Values estimated by a neural network for possibly hypothetical materials.

compound	space group	system	functional	remark	result
Ta$_5$Ni$_2$As	Pbcn	-	ML-r²SCAN	-	shear modulus 103 GPa
PtTe$_2$(0001) contact on monoclinic ZrO$_2$(110)	-	-	ML-r2SCAN+rVV10 with HSE06 band edges	this method failed a lab check	electron barrier 2.88 eV
Sr$_3$ErV$_3$O$_{10}$	P4/mmm	-	ML-r²SCAN	-	shear modulus 104 GPa
CuBa10B5S12	I-42m, tetragonal	(001) facet	ML-r²SCAN	-	ionization energy 3.08 eV
TiAl$_3$(101) contact on NaBr(110)	-	-	ML-r2SCAN+rVV10 with HSE06 band edges	this method failed a lab check	electron barrier 1.20 eV
Si$_{0.69}$Al$_{0.26}$Y$_{0.05}$O$_{1.85}$ glass	-	-	an ML model of a learned potential	-	density 2.44 g/cm³
Cu$_2$SnMn$_3$O$_8$	P4$_3$32	-	ML-PBEsol+U	-	static dielectric constant 19.3
bilayer CrCuTe2Se6	-	-	ML-r2SCAN+rVV10	this method failed a lab check	work of separation 0.360 J/m²